Predictions of a model fitted to DFT for real and hypothetical materials (not simulated directly):

MoO2 (space group P6_3/mmc, No. 194), Re(Mo) defect
functional: ML-r²SCAN+rVV10 with HSE06 band edges
remark: further charges may be stable
donor level (1+/0) above Ev: 1.3 eV